Si0.78125Ge0.1875Sn0.03125/SiGe (Ge fraction 0.0625) heterostructure, strained to GaAs (001)
functional: ML-HSE06 + spin-orbit coupling
remark: this method failed a lab check
ΔEc (Si0.9375Ge0.0625 relative to Si0.78125Ge0.1875Sn0.03125): -0.16 eV

Re(0001) on YOF(0001) (rhombohedral oxyfluoride structure)
functional: ML-r2SCAN+rVV10 with HSE06 band edges
ΦBn: 2.97 eV

(100) ScCs4TeAs3 surface (space group Pnma)
functional: ML-r2SCAN+rVV10
ionisation energy: 2.17 eV

Sn3ZnAu4Ba2 (space group P-4m2)
functional: ML-r2SCAN
plasma energy: 4.30 eV

ZnCsBrCl2 (space group P21/m)
functional: ML-HSE06
estimated bandgap energy: 5.45 eV

(10-10) Mo2Y2C3 surface (space group P-3m1)
functional: ML-r2SCAN
WF: 3.00 eV

SiO2(100) (P41212)/triclinic Ca2V2O7(100) interface
functional: ML-r2SCAN+rVV10 with HSE06 band edges
ΔEv (SiO2 relative to Ca2V2O7): -0.64 eV

cubic NbRuSb(110)/tetragonal K2HgO2(001) interface
functional: ML-r2SCAN+rVV10 with HSE06 band edges
ΔEv (NbRuSb relative to K2HgO2): 1.63 eV

(101) ZrHfSb surface (space group Pnma)
functional: ML-r2SCAN
WF: 3.82 eV

a-SiO2/antimony oxide/a-HfO2 heterostructure with an interlayer cation sheet density of 10.9×10¹⁴ cm⁻²
functional: ML-r2SCAN
remark: a learned potential made the glass; this method failed a lab check; the HfO2 is largely crystalline
shift in threshold voltage: -0.272 V

amorphous La0.49Sc0.39Si0.12O1.56
functional: an ML model of a learned potential
density: 5.02 g cm⁻³

InAg3I6 (space group C2)
functional: ML-r2SCAN+rVV10
formation energy from the elements: -0.39 eV/atom

MnSi3 on amorphous Al2O3
functional: ML-r2SCAN
remark: a learned potential made the glass; this method failed a lab check
effective work function: 4.11 eV

amorphous P0.47La0.29Zr0.24O2.09
functional: ML-r2SCAN+rVV10
remark: a learned potential made the glass
Young's modulus of elasticity: 70 GPa

V4PdCuO12 (space group Immm)
functional: ML-r2SCAN+U
remark: without LO-TO splitting
ω_max(Γ): 971 cm^-1

(110) Sm2Ge2O7 surface (space group C2/m)
functional: ML-r2SCAN
remark: 4f levels left out
ionisation energy: 6.54 eV

monoclinic Ni3Sn4(001)/orthorhombic PbZrO3(001) stack
functional: ML-r2SCAN+rVV10 with HSE06 band edges
remark: this method failed a lab check
ΦBn: 0.86 eV

ML WSSe (S side down)/ZrC(100) interface
functional: ML-r2SCAN+rVV10
unrelaxed W_sep: 0.54 J/m2

Mn3O5F (space group Pmn21)
functional: ML-r2SCAN+rVV10
formation energy from the elements: -2.12 eV/atom

LaO(OH) (space group P21/m), (001) surface
functional: ML-r2SCAN
ionisation energy: 4.76 eV

Al3Hf/amorphous ZrO2 interface
functional: ML-r2SCAN
remark: a learned potential made the glass; this method failed a lab check
effective work function: 3.68 eV

(0001) CsGeC3 surface (space group P3)
functional: ML-r2SCAN
surface energy: 0.12 J/m2

P63/mmc Pt2B(0001) on Amm2 BaTiO3(010)
functional: ML-r2SCAN+rVV10 with HSE06 band edges
remark: this method failed a lab check
ΦBn: 0.34 eV

FeSb2Se4 (space group R-3m), Se vacancy (V_Se), under the most favorable growth conditions for the defect
functional: ML-r2SCAN with HSE06 band edges
remark: further charges may be stable
E_form (EF at midgap): 1.25 eV

tetragonal Ba2SnO4(001)/cubic BaZrO3(100) interface, lattice match 3
functional: ML-r2SCAN+rVV10 with HSE06 band edges
ΔEv (Ba2SnO4 relative to BaZrO3): -0.05 eV

amorphous Hf0.78Sc0.22O1.89
functional: ML-r2SCAN
remark: a learned potential made the glass
low-frequency dielectric constant: 19.5

Y7AlFe8Si14Rh21 (space group P42/n)
functional: ML-r2SCAN
incompressibility: 179 GPa

NiAl(110) on CoSi2(111) (fluorite structure)
functional: ML-r2SCAN+rVV10
remark: this method failed a lab check
ideal work of separation: 3.07 J/m2

Au2SiS3 (space group C222)
functional: ML-r2SCAN+rVV10
formation energy from the elements: -0.32 eV/atom

Pd5Li2Sr15Na3O30 (space group P-1), neutral O vacancy (V_O), O-rich
functional: ML-r2SCAN
defect formation enthalpy ΔHf: 0.13 eV

Sn2CdI9Br (space group P21/m)
functional: ML-HSE06
estimated bandgap energy: 1.65 eV

(30-31) Ga3W surface (space group P63/mmc)
functional: ML-r2SCAN
surface energy: 1.13 J/m2